compound	symmetry	functional	interband part of Im ε(ω) at a photon energy of 1.5 eV
ZrSc₃Te₈Au₄	#63	ML-r2SCAN+rVV10	10.1